Surrogate-model predictions

{"formula": "hexagonal La2O3", "case": "beryllium at a lanthanum site next to a Mg_La substitution", "xc": "ML-estimated HSE06", "remark": "shallow levels aren't counted", "+1/0 ionization level above the VBM [eV]": 0.93}
{"formula": "wurtzite GaN", "case": "B on Ga's site next to B on Ga's site", "xc": "ML-HSE06", "remark": "shallow levels aren't counted", "+1/0 level, VBM-referenced [eV]": 0.6}
{"formula": "bixbyite Y2O3", "case": "nearest-neighbour pair of the In-on-Y substitution and a single C atom replacing O", "xc": "surrogate HSE06", "remark": "shallow levels aren't counted", "transition level above valence band (+4/+2) [eV]": 2.64}
{"formula": "monoclinic ZrO2", "case": "nearest-neighbor pair of N substituting for O and a Li_Zr substitution", "xc": "ML-HSE06", "remark": "shallow levels aren't counted", "ε(0/-1) referenced to the valence band edge [eV]": 2.65}